Values estimated by a neural network for possibly hypothetical materials.

Th2CBr2 (R-3m)
functional: ML-r²SCAN+rVV10
enthalpy of formation: -1.42 eV/atom

Cd2SeTe(001) with an ErBi overlayer
functional: ML-r²SCAN with HSE06 band edges
remark: this method failed a lab check; 4f levels left out
n-SBH: -0.17 eV